Machine-learning estimates, not calculations

surrogate HSE06 run on alpha-Al2O3 in R-3c, Ca on Al's site next to interstitial K finished: binding energy when E_F lies at the valence band's top = -0.05 eV
estimated HSE06 run on monoclinic HfO2 in P21/c, nearest-neighbour pair of Sc at a site normally held by Hf and Ta substituting for Hf finished: charge-conserving binding energy for Sc_Hf(-1) + Ta_Hf(-1) → Sc_Hf–Ta_Hf(-2) = -0.15 eV
ML-HSE06 run on wurtzite ZnO, nearest-neighbour configuration of the Ga_Zn substitutional defect and substitutional Ni on the Zn site finished: binding energy with pair and constituents neutral = -0.06 eV
surrogate HSE06 run on cubic diamond (C), Ga_C-N_i complex finished: binding energy (positive if they attract) (between neutral defects) = 2.78 eV